Surrogate-model predictions

wurtzite GaN, Ga–Y complex (Ga(i)–Y(Ga)) by surrogate hybrid DFT (HSE06) => complex binding energy ((Y(Ga)–Ga(i)) (q = +1) formed from Y(Ga) (q = 0) + Ga(i) (q = +1), positive means attraction) 0.36 eV